Surrogate-model predictions for real and hypothetical materials.

Q: What does ML-r²SCAN give for a Ba$_4$Sr$_2$AgAsS$_5$(10$\bar{1}$1) slab in P6$_3$/mmc?
A: The ionization energy is 3.1 eV.

Q: What does ML-r²SCAN give for the (100) surface of Mg2SiO4 in Pnma?
A: The ionization energy is 5.7 eV.

Task: estimate the ML-r²SCAN result for a BaZn(SeO$_4$)$_2$(11$\bar{2}$0) slab in R$\bar{3}$.
Answer: ionization energy 8.0 eV

Task: estimate the ML-r²SCAN result for the (103) surface of C12H8O4Pb in I-42m.
Answer: ionization energy 5.7 eV

Q: What does ML-PBEsol give for a Pd$_2$SiO$_4$(101) slab in Pnma?
A: The ionization energy is 5.8 eV.

Q: What does ML-r²SCAN give for a (0001) slab of PrAg3Te3 in R-3, rhombohedral (remark: 4f levels left out)?
A: The ionization energy is 5.4 eV.

Q: What does ML-r2SCAN+U give for the (11-20) surface of TeS3 in R3c?
A: The ionization energy is 5.7 eV.

Q: What does ML-r²SCAN give for an YScSi$_2$O$_7$(11$\bar{1}$) slab in P2/c?
A: The ionization energy is 7.0 eV.